These calculated values have been blurred a little, so none is exact.

With the approximate PBE0 functional, the transition level above valence band (0/-2) for Ca on Al's site next to interstitial H in wurtzite AlN (P63mc) works out to about 4.4 eV.
Evaluating the transition level above valence band (-1/-2) for a pair made of a substitutional Zn dopant and a substitutional Zn dopant (Zn_Si–Zn_Si) in diamond cubic elemental silicon with approximate hybrid DFT (HSE06) gives about 0.15 eV.
Our approximate PBE0 estimate of the transition level above valence band (+1/0) for Be on Ga's site next to Ti on Ga's site in beta-Ga2O3 (C2/m) is about 0.71 eV.
The approximate PBE0 transition level above valence band (+1/0) for Ga on Si's site in alpha-quartz SiO2 (P3221) is 0.44 eV.
When Ge on Si's site in beta-Si3N4 (P63/m) is treated with approximate DFT (r2SCAN), the transition level above valence band (0/-2) is 4.4 eV.
For a H interstitial (H_i) in 2H-moly disulfide, the transition level above valence band (+1/0) at the approximate hybrid DFT (HSE06) level of theory is 1.0 eV.
Entry for Sc on Hf's site next to a vacancy of O in monoclinic HfO2 (P21/c): approximate DFT (r2SCAN) transition level above valence band (+1/0) = 3.44 eV.
Based on approximate hybrid DFT (HSE06), the transition level above valence band (+1/0) for a pair made of substitutional In on the Hf site and a Li interstitial (In_Hf–Li_i) in m-hafnium(IV) oxide is estimated at about -0.02 eV.
Entry for a pair made of substitutional Al on the Zr site and substitutional N on the O site (Al_Zr–N_O) in HfZrO4 (hafnium zirconate) (No. 7, an ordered alloy): approximate hybrid DFT (HSE06) transition level above valence band (-1/-2) = 2.68 eV.
The approximate hybrid DFT (HSE06) data give the transition level above valence band (+1/-1) for a pair made of the O vacancy and a H interstitial (V_O–H_i) in zircon (ZrSiO4) (remark: the atom fills the vacancy) as about 5.1 eV.
The short answer is that the approximate DFT (r2SCAN) transition level above valence band (+1/0) for a pair made of the Hf vacancy and the O vacancy (V_Hf–V_O) in HfZrO4 (hafnium zirconate) (No. 7, an ordered alloy) (remark: the host may rearrange around v_Hf–v_O(+1); the host may rearrange around v_Hf–v_O(0)) is about 0.18 eV.
